Machine-learning estimates, not calculations

{"formula": "β-Ga2O3", "sg": "C2/m", "case": "B on Ga's site next to C on O's site", "xc": "ML-estimated HSE06 hybrid DFT", "remark": "shallow levels aren't counted", "(2+/0) level's depth below the conduction band minimum [eV]": 1.4}
{"formula": "molybdenite (MoS₂)", "sg": "No. 194", "case": "substitutional C on the S site complexed with substitutional Si on the S site", "xc": "ML-HSE06 hybrid DFT", "remark": "shallow levels aren't counted", "(0/1-) level's depth below the conduction band minimum [eV]": 0.57}
{"formula": "α-Al2O3", "sg": "R-3c", "case": "Ga on O's site next to La on Al's site", "xc": "ML-estimated HSE06 hybrid DFT", "remark": "shallow levels aren't counted", "(1+/0) level's depth below the conduction band minimum [eV]": 4.18}
{"formula": "tetragonal rutile SnO₂", "case": "substitutional Cl on the O site complexed with substitutional Ni on the Sn site", "xc": "ML-HSE06 hybrid DFT", "remark": "shallow levels aren't counted", "(3+/1+) level's depth below the conduction band minimum [eV]": 2.73}
{"formula": "diamond cubic Si", "sg": "Fd-3m", "case": "interstitial Cl next to interstitial Mn", "xc": "surrogate HSE06 hybrid DFT", "remark": "shallow levels aren't counted", "(2+/1+) level's depth below the conduction band minimum [eV]": 0.63}
{"formula": "HfZrO4", "sg": "Pc", "case": "B on Hf's site next to a vacancy of O, an ordered alloy", "xc": "surrogate HSE06 hybrid DFT", "remark": "shallow levels aren't counted", "(1+/1-) level's depth below the conduction band minimum [eV]": 1.25}
{"formula": "wurtzite GaN", "sg": "No. 186", "case": "substitutional Ba on the Ga site complexed with substitutional O on the N site", "xc": "ML-HSE06 hybrid DFT", "remark": "shallow levels aren't counted", "(2+/1+) level's depth below the conduction band minimum [eV]": 3.11}
{"formula": "baddeleyite-type HfO₂", "case": "substitutional Lu on the Hf site complexed with the Hf self-interstitial", "xc": "ML-HSE06 hybrid DFT", "remark": "shallow levels aren't counted", "(1+/0) level's depth below the conduction band minimum [eV]": 0.97}